Within ML-DFT-r2SCAN, the Sc₃RhB₂(001) surface in Pnma is found to have a work function of 3.3 eV.
amorphous Si36Ba25Se34Te5 was studied in ML-r2SCAN with HSE06's shift (remark: a learned potential made the glass; this method failed a lab check), where its predicted Tauc gap equals 2.1 eV.
Within ML-DFT-r2SCAN, FeBe in P4/mmm is found to have a formation energy of -0.1 eV per atom.
Within ML-r2SCAN+rVV10, Ca[Sm(OH)₄]₂·2H₂O in P2/c is found to have an electron effective mass of 0.6 electron masses.